Machine-learning estimates for possibly hypothetical materials (not first-principles results).

Crystal, Symmetry, System, Functional, Remark, Result
"NaTaO3/Ba0.5Pb0.5TiO3 interface, (001) orientation, at the in-plane lattice constant of SrTiO3", -, -, an ML model of a dielectric-dependent hybrid with spin–orbit coupling, this method failed a lab check, conduction-band edge of Ba0.5Pb0.5TiO3 above that of NaTaO3 -0.6 eV
GaSb/AlAs0.125P0.875 on Ge(110), -, -, ML-HSE06 with spin–orbit coupling, this method failed a lab check, conduction-band edge of AlAs0.125P0.875 above that of GaSb 0.0 eV
CaLaMgP2Ru, P6_3/mmc, -, ML-r2SCAN, -, ΔH_f -1.0 eV atom⁻¹
B3 magnesium monosulfide, -, "S vacancy hopping, ion charge: -2, path: the easiest", ML-HSE06 on a learned potential's paths, -, activation barrier for hopping 1.4 eV
CoIrScTi, P4mm, -, ML-r2SCAN, -, plasma frequency ω_p 3.9 eV
Mn4Li3, R-3, (11-20) surface, ML-RPBE, -, hydrogen adsorption energy calculated with the RPBE functional -0.5 eV
(010) HfS5SnSr surface, P2_1/c, -, ML-r2SCAN+rVV10, -, surface energy σ 0.6 J/m^2
PdTeSe bilayer, -, -, ML-r2SCAN+rVV10, this method failed a lab check, work of adhesion (W_ad) 0.60 J/m^2
Ta(110) on Si2N2O(010) (sinoite structure), -, -, ML-r2SCAN+rVV10, this method failed a lab check, separation work 3.1 J/m^2
(103) CaSnSr surface, P4/nmm, -, ML-r2SCAN+rVV10, -, surface energy σ 0.7 J/m^2
VB on Ga2AsP(001), -, -, ML-r2SCAN with HSE06 band edges, this method failed a lab check, Schottky barrier to the conduction band 1.0 eV
perovskite LaLuO3(100) with a monoclinic NdCuS2(110) overlayer, -, -, ML-r2SCAN+rVV10, this method failed a lab check, ideal work of separation (W_sep) 1.2 J/m^2
(010) LiAgSO4·Ag2O surface, Cc, -, ML-r2SCAN+rVV10, -, ionization potential 5.6 eV
(0001) PSe surface, P-3m1, -, ML-r2SCAN, -, E_ad of O using r²SCAN 1.7 eV
CaLi2S4, I4_1/amd, -, ML-r2SCAN+U, -, ΔH_f -1.3 eV atom⁻¹
Co2MnNb, Fm-3m, "interchange of one Co atom and one Mn atom, charge: 0", ML-r2SCAN, -, formation energy of a close antisite pair 0.6 eV